At the ML-r2SCAN level, PSbSe4O12 [P2_1/c] shows a predicted bandgap of 3.3 eV.

According to ML-r2SCAN, InTlS2 [I4/mcm] (T/K = 300) has a lattice thermal conductivity without isotope scattering of 0.9 W/m·K.